amorphous Fe93Nb7
functional: ML-DFT-r2SCAN
remark: a learned potential made the glass
formation energy per atom: 0.1 eV per atom

amorphous Nb2O5-P2O5-Al2O3 (molar ratio 85:8:7)
functional: ML-r2SCAN+rVV10
remark: a learned potential made the glass
formation energy per atom: -2.8 eV per atom

amorphous TeO2-Y2O3-Al2O3-SiO2 (molar ratio 62.3:18.2:11.7:7.8)
functional: ML-r2SCAN+rVV10
remark: a learned potential made the glass
formation energy per atom: -2.3 eV per atom

amorphous SiO2-B2O3-Al2O3 (molar ratio 76.5:11.7:11.7)
functional: ML-r2SCAN+rVV10
remark: a learned potential made the glass
formation energy per atom: -2.9 eV per atom

amorphous SiO2-B2O3 (molar ratio 83:17)
functional: ML-r2SCAN+rVV10
remark: a learned potential made the glass
formation energy per atom: -2.9 eV per atom

amorphous Y2O3-SiO2 (molar ratio 39.9:60.1)
functional: ML-r2SCAN+rVV10
remark: a learned potential made the glass
formation energy per atom: -3.5 eV per atom

amorphous Se53Te30As9Ge8
functional: ML-r2SCAN+rVV10
remark: a learned potential made the glass
formation energy per atom: 0.0 eV per atom

amorphous Ba77C23 (ρ = 2.301 g/cm³)
functional: ML-r2SCAN+rVV10
remark: a learned potential made the glass
formation energy per atom: 0.0 eV per atom

amorphous SiO2-Ta2O5-HfO2 (molar ratio 69.3:13.6:17)
functional: ML-r2SCAN+rVV10
remark: a learned potential made the glass
formation energy per atom: -3.1 eV per atom

amorphous Sn0.47Pb0.27Si0.26O0.73N0.67
functional: ML-r2SCAN+rVV10
remark: a learned potential made the glass
formation energy per atom: -1.3 eV per atom

amorphous Te80Ge11In9
functional: ML-r2SCAN+rVV10
remark: a learned potential made the glass
formation energy per atom: 0.0 eV per atom

amorphous Ga2O3-In2O3-ZnO (21.4 mol% ZnO and 11.6 mol% In2O3, balance Ga2O3)
functional: ML-r2SCAN+rVV10
remark: a learned potential made the glass
formation energy per atom: -1.9 eV per atom

amorphous Fe66Pt21P10Hf3
functional: ML-DFT-r2SCAN
remark: a learned potential made the glass
formation energy per atom: -0.2 eV per atom

amorphous Ge29Si53Te18
functional: ML-r2SCAN+rVV10
remark: a learned potential made the glass
formation energy per atom: 0.2 eV per atom

amorphous Zn56Sn24Zr20 oxide
functional: ML-r2SCAN+rVV10
remark: a learned potential made the glass
formation energy per atom: -2.1 eV per atom

amorphous Ag72Ge21Si7
functional: ML-r2SCAN+rVV10
remark: a learned potential made the glass
formation energy per atom: 0.2 eV per atom

Y0.4Si0.39Al0.21OxNy glass (N/(N+O) = 0.32)
functional: ML-r2SCAN+rVV10
remark: a learned potential made the glass
formation energy per atom: -2.8 eV per atom

amorphous SiO2-B2O3-ZrO2 (molar ratio 86.6:7:6.4)
functional: ML-r2SCAN+rVV10
remark: a learned potential made the glass
formation energy per atom: -3.0 eV per atom

amorphous La54Ca42Sr4 oxide
functional: ML-r2SCAN+rVV10
remark: a learned potential made the glass
formation energy per atom: -3.3 eV per atom

amorphous Si0.74Al0.26O0.78N0.72
functional: ML-r2SCAN+rVV10
remark: a learned potential made the glass
formation energy per atom: -2.0 eV per atom

amorphous Se42Ge32As26
functional: ML-r2SCAN+rVV10
remark: a learned potential made the glass
formation energy per atom: -0.1 eV per atom

amorphous Si51Y37Sc12 oxide
functional: ML-r2SCAN+rVV10
remark: a learned potential made the glass
formation energy per atom: -3.4 eV per atom

amorphous TiO2-Ta2O5-ZrO2-Al2O3 (molar ratio 52.2:15.5:23.6:8.7)
functional: ML-r2SCAN+rVV10
remark: a learned potential made the glass
formation energy per atom: -3.3 eV per atom

amorphous Hf0.79Zr0.21O1.31N0.46
functional: ML-r2SCAN+rVV10
remark: a learned potential made the glass
formation energy per atom: -3.2 eV per atom

amorphous As83Cu17 (ρ = 2.191 g/cm³)
functional: ML-r2SCAN+rVV10
remark: a learned potential made the glass
formation energy per atom: 0.2 eV per atom

amorphous Hf57Co29B14
functional: ML-DFT-r2SCAN
remark: a learned potential made the glass
formation energy per atom: -0.2 eV per atom

amorphous ZnO-HfO2 (molar ratio 89:11)
functional: ML-r2SCAN+rVV10
remark: a learned potential made the glass
formation energy per atom: -1.9 eV per atom

amorphous P2O5-Al2O3-CaO (molar ratio 60.9:13:26.1)
functional: ML-r2SCAN+rVV10
remark: a learned potential made the glass
formation energy per atom: -2.6 eV per atom

amorphous SiO2-Sc2O3-B2O3 (molar ratio 75:21.9:3.1)
functional: ML-r2SCAN+rVV10
remark: a learned potential made the glass
formation energy per atom: -3.2 eV per atom

amorphous Ca72Mg14B14
functional: ML-DFT-r2SCAN
remark: a learned potential made the glass
formation energy per atom: 0.0 eV per atom

amorphous P2O5-La2O3-Bi2O3 (molar ratio 45:40:15)
functional: ML-r2SCAN+rVV10
remark: a learned potential made the glass
formation energy per atom: -2.9 eV per atom

amorphous Te61Sb30As9
functional: ML-r2SCAN+rVV10
remark: a learned potential made the glass
formation energy per atom: 0.0 eV per atom